Surrogate-model predictions

NiAl(110) on a PbO(001) substrate
functional: estimated r2SCAN+rVV10
remark: this method failed a lab check: a work of adhesion's change between two substrates
ideal work of separation: 0.56 J/m2